Estimated by a model fitted to DFT

Compound, Method, Remark, Result
C2/m Nb6C5(11-1) on P-6m2 NbN(10-12), ML-predicted r²SCAN+rVV10, -, work of separation per unit area 3.73 J/m²
chalcopyrite CuInTe2 (110) on top of cubic SnF3 (110), ML-predicted r²SCAN+rVV10, -, work of separation per unit area 0.42 J/m²
fcc Cu (100) on top of orthorhombic PbO (100), ML-predicted r²SCAN+rVV10, this method failed a lab check: work of separation, work of separation per unit area 0.83 J/m²
orthorhombic FeAl6 (001) on top of cubic Fe (110), ML-predicted r²SCAN+rVV10, -, work of separation per unit area 4.05 J/m²
Fm-3m Co2MnAl(111) on P-3m1 SrZn2P2(0001), ML-predicted r²SCAN+rVV10, this method failed a lab check: work of separation, work of separation per unit area 2.96 J/m²
Fddd TiGe2(001) on F-43m InP(100), ML-predicted r²SCAN+rVV10, this method failed a lab check: work of separation, work of separation per unit area 1.85 J/m²
6H SiC(0001)B on R-3m RbSmO2(0001), ML-predicted r²SCAN+rVV10, -, work of separation per unit area 0.76 J/m²
Ta(110) on PtCoO2(11−20) (delafossite structure), ML-predicted r²SCAN+rVV10, "this method has passed no lab check, and failed one on pairs that react", interface separation energy 4.36 J/m²